Estimates, from a fitted model

# ML-estimated static dielectric constant; ML-estimated Debye θ [K]; ML-estimated band gap energy [eV]; ML-estimated room-temperature thermal conductivity [W/(m K)]; ML-estimated formation enthalpy [eV per atom]
MgTaNO2 (I4/mcm, No. 140) = 32 518 2.67 4.5 -2.42
GdFeS3 = 22 300 0.82 1.6 -1.45
Sn0.38Pb0.62Se = 290 182 0.09 1.3 -0.47
Y2WS3O12 = 11 343 3.74 2.0 -2.29
HNb2O24P7Tl2 = 14 339 3.57 2.0 -2.34
GeAs2S = 14 228 1.14 3.6 -0.19
PdBr = 10 158 1.26 8 -0.36
NiSm2O4 = 24 389 3.40 3.0 -3.02
Mn3Cd2S8 = 14 280 1.63 2.1 -0.72
Dy0.75Tm0.25I3 = 7.1 118 3.36 0.60 -1.57
CaYBiO4 = 23 337 3.33 1.6 -2.76
MnNiO2 (Fm-3m, No. 225) = 15 532 3.26 11 -1.66
Ba2TbNb0.9Ta0.1Ce0.018O6.04 = 41 418 3.74 2.4 -3.42
BaSi(GeO3)3 = 9 468 5.46 2.5 -2.46
LiTmSiS4 = 11 305 3.48 1.6 -1.57
Na4CrN2O10 = 6.4 334 2.92 1.5 -1.28